At the ML-PBEsol level, the dysprosium selenide Dy4Se7 (Pc, monoclinic) shows a bulk modulus of 76 GPa.
At the ML-r2SCAN level, CrOs7 intermetallic (P-6m2, hexagonal) shows a bulk modulus of 367 GPa.
At the ML-r2SCAN level, La3Mn2MoC4 (I4/mmm) shows a bulk modulus of 104 GPa.
According to ML-r2SCAN, La3Ga2 intermetallic (Imm2, orthorhombic) has a bulk modulus of 43.9 GPa.
At the ML-r2SCAN level, Ce2CoO5 (Pnma) shows a bulk modulus of 153 GPa.
At the ML-r2SCAN level, the calcium europium copper oxide CaEu2Cu2O6 (C2/c, monoclinic) shows a bulk modulus of 129 GPa.
At the ML-r2SCAN+rVV10 level, Ir4S5 (R3m) shows a bulk modulus of 171 GPa.
According to ML-r2SCAN+rVV10, V5GaSn2 (I4/mcm) has a bulk modulus of 116 GPa.
At the ML-r2SCAN+rVV10 level, the cesium gadolinium silver telluride CsGd2Ag3Te5 (Cmcm, orthorhombic) shows a bulk modulus of 36.5 GPa.
According to ML-r2SCAN+U, Zn2Ge3O8 (P63mc, hexagonal) has a bulk modulus of 178 GPa.
At the ML-r2SCAN level, the platinum gold phosphide Pt4Au5P (Cmcm, orthorhombic) shows a bulk modulus of 180 GPa.
According to ML-r2SCAN+rVV10, NiSb2Te4O4F4 (P3m1, trigonal) has a bulk modulus of 34.5 GPa.